Estimated by a model fitted to DFT

Formula & Space group & Case & Functional & Result \\
\hline
Y3Al5O12 & Ia-3d & mobile interstitial Sb with charge -1, garnet & ML-estimated HSE06 & activation energy for migration 0.72 eV \\
Nb & Im-3m & Pt migration by the vacancy mechanism, bcc, on Nb's site, paired with a vacancy of Nb & ML-r2SCAN & rate-limiting migration barrier 1.39 eV \\
La2O3 & - & P_La–V_La complex, q = -1, hexagonal & ML-estimated r2SCAN & hopping barrier for long-range diffusion 2.08 eV \\
Mo & Im-3m & S_Mo–V_Mo pair, bcc & ML-predicted r2SCAN & migration barrier 1.42 eV \\
Ga2O3 & C2/m & interstitial nickel diffusion, β-phase, charge 0 & surrogate r2SCAN & migration barrier 0.37 eV \\
HfSiO4 & I41/amd & Ar interstitial, q = 0, zircon-type & ML-HSE06 & diffusion barrier 0.13 eV \\
SiC & P63mc & interstitial Mn [+1], 4H & ML-r2SCAN & diffusion barrier 3.26 eV \\
rock-salt TiN & - & N-site K with an adjacent N vacancy & ML-predicted r2SCAN & migration barrier 3.25 eV \\
HfO2 & Pca21 & Sc on interstitial sites in the +3 charge state, polar orthorhombic & ML-estimated HSE06 & migration energy 2.52 eV \\
GaP & F-43m & Sr migration by the vacancy mechanism, zinc-blende, on Ga's site, paired with a vacancy of Ga, charge -4 & estimated HSE06 & diffusion barrier 2.41 eV \\
BeO & P63mc & Cr in interstitial configuration in charge state +3, wurtzite & ML-predicted HSE06 & diffusion barrier 2.05 eV \\
ZrO2 & P21/c & Mg_int, q = 0, monoclinic & ML-predicted HSE06 & migration barrier 2.21 eV \\